At the ML-r²SCAN level, AgBa₈N₂ [P3m1, No. 156] shows an intrinsic resistivity at 300 K of 102 μΩ·cm.

According to ML-PBEsol with spin–orbit coupling, SnGa₅Mg₆ [Cmmm, No. 65] has an intrinsic resistivity at 300 K of 8.3 μΩ·cm.

According to ML-r²SCAN, AlCo₄Si₃ [R3, No. 146] has an intrinsic resistivity at 300 K of 36.2 μΩ·cm.

According to ML-r²SCAN, Ga₅Au₃Y₂ [Ibam, No. 72] has an intrinsic resistivity at 300 K of 32.6 μΩ·cm.

According to ML-r²SCAN, Cu₂Hf₅P₃ [P3, No. 143] has an intrinsic resistivity at 300 K of 76 μΩ·cm.

At the ML-PBEsol level, Rh₁₇IrGa₂Cr₂ [C2/m, No. 12] shows an intrinsic resistivity at 300 K of 31.2 μΩ·cm.

At the ML-r²SCAN level, Gd4CoAt5 [P-1] shows an intrinsic resistivity at 300 K of 189 μΩ·cm.

According to ML-r²SCAN, Tl3Te2 [R-3m] has an intrinsic resistivity at 300 K of 72 μΩ·cm.

At the ML-r²SCAN level, Cu₆Ir₅ [Cmme, No. 67] shows an intrinsic resistivity at 300 K of 19.2 μΩ·cm.

According to ML-r²SCAN, Ru₄ScGe₃ [Cmmm, No. 65] has an intrinsic resistivity at 300 K of 12.8 μΩ·cm.

At the ML-PBEsol level, Sn₅In₆ [I4/mmm, No. 139] shows an intrinsic resistivity at 300 K of 17.3 μΩ·cm.

According to ML-r²SCAN, Al₇Pt₃Ti [R3̄c, No. 167] has an intrinsic resistivity at 300 K of 25.1 μΩ·cm.

At the ML-PBEsol level, NPt [P4/mmm, No. 123] shows an intrinsic resistivity at 300 K of 10.9 μΩ·cm.

At the ML-r²SCAN level, Ni2Si [Pmmn] shows an intrinsic resistivity at 300 K of 12.7 μΩ·cm.

According to ML-r²SCAN, Zn₄PtPd₃ [I4/mmm, No. 139] has an intrinsic resistivity at 300 K of 3.97 μΩ·cm.

According to ML-PBEsol with spin–orbit coupling, InMgBa [P4/nmm, No. 129] has an intrinsic resistivity at 300 K of 65 μΩ·cm.

At the ML-r²SCAN level, Pd₂Y₃ [R3̄, No. 148] shows an intrinsic resistivity at 300 K of 217 μΩ·cm.

At the ML-r²SCAN level, K2BaSrSb8 [P6/mmm] shows an intrinsic resistivity at 300 K of 75 μΩ·cm.

At the ML-r²SCAN level, Bi₄Sc₅S [I4/m, No. 87] shows an intrinsic resistivity at 300 K of 37.3 μΩ·cm.

At the ML-r²SCAN level, Be₂PtB₂ [Pmmn, No. 59] shows an intrinsic resistivity at 300 K of 17.8 μΩ·cm.

At the ML-PBEsol level, Cu₁₂CrCaAsO₄ [P4/nmm, No. 129] shows an intrinsic resistivity at 300 K of 30.8 μΩ·cm.

According to ML-r²SCAN, CaPIn₂ [Cmcm, No. 63] has an intrinsic resistivity at 300 K of 38.7 μΩ·cm.

According to ML-r²SCAN, AlZn₂Ru₄Sc [P4/mmm, No. 123] has an intrinsic resistivity at 300 K of 25.6 μΩ·cm.

According to ML-r²SCAN, La₂Co₃Si₃BIr [P4̄m2, No. 115] has an intrinsic resistivity at 300 K of 31.9 μΩ·cm.

At the ML-r²SCAN level, Zr₅Si₃Sb [P6₃/mcm, No. 193] shows an intrinsic resistivity at 300 K of 48 μΩ·cm.

At the ML-r²SCAN level, TiYSc₃ [Pm3̄m, No. 221] shows an intrinsic resistivity at 300 K of 126 μΩ·cm.

According to ML-r²SCAN, ZrSb₂ [P6₂22, No. 180] has an intrinsic resistivity at 300 K of 54 μΩ·cm.

At the ML-PBEsol level, AlGaHf [Imma, No. 74] shows an intrinsic resistivity at 300 K of 30.8 μΩ·cm.

At the ML-PBEsol with spin–orbit coupling level, Sn₂Ni₂CrC [C2/m, No. 12] shows an intrinsic resistivity at 300 K of 42.2 μΩ·cm.

According to ML-r²SCAN, RuNi₂Ga₉Mg₆ [P6₃/mmc, No. 194] has an intrinsic resistivity at 300 K of 25.3 μΩ·cm.

At the ML-r²SCAN level, Hf₁₅Si₈Ge₈Pd [R3m, No. 160] shows an intrinsic resistivity at 300 K of 52 μΩ·cm.